Surrogate-model predictions

Within ML-estimated r2SCAN+rVV10, the Im-3m V (110)/Fm-3m LuS (100) interface is found to have a work of separation (WoS) of 2.42 J/m2.

I4/m Ta4N5(100) on I4/mcm Hf2Si(001) was studied in ML-estimated r2SCAN+rVV10, where its work of separation (WoS) equals 3.91 J/m2.

Within ML-estimated r2SCAN+rVV10, the C2/m Nb6C5 (11-1)/Pnma SnSe (100) interface (remark: this method failed a lab check: work of separation) is found to have a work of separation (WoS) of 1.77 J/m2.

Within ML-estimated r2SCAN+rVV10, the Fm-3m Al (111)/Pmmn TaNi3 (100) interface is found to have a work of separation (WoS) of 3.88 J/m2.

the P6_3/mmc Tl (10-10)/F-43m NiMnSb (100) interface was studied in ML-estimated r2SCAN+rVV10, where its work of separation (WoS) equals 1.79 J/m2.

the C2/m Ni3Sn4 (001)/P4/mmm TaRu (110) interface was studied in ML-estimated r2SCAN+rVV10, where its work of separation (WoS) equals 3.33 J/m2.

Within ML-estimated r2SCAN+rVV10, Pm-3m VIr3(111) on I41md TaP(001) is found to have a work of separation (WoS) of 5.69 J/m2.

Within ML-estimated r2SCAN+rVV10, P4/nmm HfSiS(001) on C2/m ZnV2O6(10-1) (remark: this method failed a lab check: work of separation) is found to have a work of separation (WoS) of 0.37 J/m2.